Surrogate-model predictions

[surrogate r2SCAN+rVV10] Sc5Ge3(10-11) [P6_3/mcm]/PtIn2(111) [Fm-3m] interface: work of separation = 1.95 J m⁻²
[surrogate r2SCAN+rVV10] P42/mnm MnF2(100) on P63/mmc K3Bi(0001): work of separation = 0.61 J m⁻²
[surrogate r2SCAN+rVV10] Fm-3m TbTe(100) on R3m Ga3PO7(11-20) (remark: this method failed a lab check: work of separation): work of separation = 1.99 J m⁻²
[surrogate r2SCAN+rVV10] I41md NbP(001) on Pnma TlF3(010) (remark: this method failed a lab check: work of separation): work of separation = 6.38 J m⁻²
[surrogate r2SCAN+rVV10] P4/mmm K2PtCl4(201) on P42/nmc HfO2(100): work of separation = 0.59 J m⁻²
[surrogate r2SCAN+rVV10] FePt(100) [P4/mmm]/LiH(100) [Fm-3m] interface (remark: this method failed a lab check: work of separation): work of separation = 2.3 J m⁻²
[surrogate r2SCAN+rVV10] Zr(10-10) [P6_3/mmc]/BiNbO4(110) [Pnna] interface (remark: this method failed a lab check: work of separation): work of separation = 4.29 J m⁻²
[surrogate r2SCAN+rVV10] P63/mmc LiO(10-10) on Cmce LaOS(110): work of separation = 1.11 J m⁻²
[surrogate r2SCAN+rVV10] I41/amd ScVO4(100) on I4/mmm Sm2O2Te(101): work of separation = 1.02 J m⁻²
[surrogate r2SCAN+rVV10] I4/mmm TiGa3(112) on C2/c BiO2(100) (remark: this method failed a lab check: work of separation): work of separation = 2.14 J m⁻²
[surrogate r2SCAN+rVV10] P6/mmm YCo5(10-10) on P4/mmm TiAl(101): work of separation = 4.57 J m⁻²
[surrogate r2SCAN+rVV10] W(111) [Pm-3n]/Co2MnSi(111) [Fm-3m] interface: work of separation = 6.25 J m⁻²